Surrogate-model predictions

| Crystal | Symmetry | System | Theory | Result |
|---|---|---|---|---|
| 3C-SiC | - | interstitial Ta atoms carrying total charge +2 | ML-r2SCAN | energy barrier for diffusion (excluding formation) 1.83 eV |
| YF3 | - | B interstitial in the +3 charge state, orthorhombic | ML-estimated HSE06 | diffusion barrier 0.92 eV |
| GeO2 | P3121 | migration of interstitial C, α-quartz, charge 0 | ML-estimated HSE06 | migration barrier 2.21 eV |
| GaP | - | 0 state of interstitially diffusing S, zinc-blende | ML-predicted r2SCAN | hopping barrier for long-range diffusion 0.99 eV |
| CdTe | F-43m | Ba_Cd–V_Cd complex with charge -2, zinc-blende | ML-estimated r2SCAN | hopping barrier for long-range diffusion 1.77 eV |
| Al2O3 | C2/m | diffusing Ge interstitials [-2], θ-phase | ML-r2SCAN | migration barrier 0.75 eV |
| ZnO | - | interstitial Ru atoms [+3], wurtzite | ML-HSE06 | migration barrier 1.38 eV |
| HfO2 | - | +1 state of vacancy-mediated As_O (V_O partner), monoclinic | ML-predicted HSE06 | kinetic barrier to long-range diffusion 2.87 eV |
| tetragonal ZrO2 | - | C on O moving with a neighbouring V_O in charge state 0 | ML-predicted HSE06 | kinetic barrier to long-range diffusion 1.53 eV |
| InP | F-43m | Pt in interstitial configuration with charge +2, zinc-blende | estimated r2SCAN | migration barrier 0.99 eV |
| ZnTe | F-43m | Pd migration by the interstitial mechanism, zinc-blende, charge +1 | ML-predicted r2SCAN | long-range migration barrier 0.29 eV |
| Y2O3 | - | Hf_Y with a neighbouring V_Y [-2], bixbyite | surrogate HSE06 | hopping barrier for long-range diffusion 3.23 eV |
| HfSiO4 | I41/amd | interstitial Ti atom in charge state 0, zircon-type | ML-HSE06 | long-range migration barrier 0.63 eV |
| BN | - | Cu in interstitial configuration in charge state -1, hexagonal | surrogate HSE06 | migration barrier 0.13 eV |
| Y3Al5O12 | Ia-3d | As_i [+5], garnet | estimated HSE06 | migration barrier 1.75 eV |
| Ge | Fd-3m | F in interstitial configuration in charge state +1, diamond-cubic | surrogate HSE06 | activation energy for migration 1.53 eV |
| GaAs | F-43m | Zr(i)^+4, zinc-blende | estimated r2SCAN | energy barrier for diffusion (excluding formation) 2.28 eV |
| TiO2 | - | interstitial W with charge +3, anatase | ML-predicted HSE06 | activation energy for migration 1.82 eV |
| zinc-blende BAs | - | -2 state of vacancy-mediated Nb_B (V_B partner) | ML-estimated HSE06 | activation energy for migration 3.61 eV |
| Si3N4 | P63/m | P migration by the vacancy mechanism, β-phase, on N's site, paired with a vacancy of N, charge -1 | ML-predicted HSE06 | activation energy for migration 4.97 eV |
| AlAs | - | interstitial Ru atoms [+2], zinc-blende | ML-predicted r2SCAN | migration barrier 1.38 eV |
| SnO2 | - | Pd interstitial carrying total charge +1, rutile | ML-r2SCAN | migration enthalpy 0.28 eV |
| GaSb | - | +1 state of interstitial Mn, zinc-blende | estimated r2SCAN | activation energy for migration 0.6 eV |
| WSe2 | P63/mmc | Fe(i) in the +2 charge state, bulk 2H | surrogate HSE06 | rate-limiting migration barrier 1.07 eV |
| zinc-blende ZnSe | - | 0 state of the Si_Zn-V_Zn pair | ML-r2SCAN | long-range migration barrier 2.1 eV |
| TaC | Fm-3m | Lu_C–V_C complex, rock-salt | surrogate r2SCAN | long-range migration barrier 4.66 eV |
| YOF | - | Be_i in charge state +2, rhombohedral | ML-r2SCAN | diffusion barrier 0.99 eV |
| AlN | - | Bi interstitial in the 0 charge state, wurtzite | ML-predicted r2SCAN | kinetic barrier to long-range diffusion 1.26 eV |
| GaN | P63mc | mobile interstitial Ni, q = +1, wurtzite | estimated HSE06 | energy barrier for diffusion (excluding formation) 0.81 eV |
| Cu2O | - | S interstitial with charge 0, cuprite | surrogate r2SCAN | rate-limiting migration barrier 0.5 eV |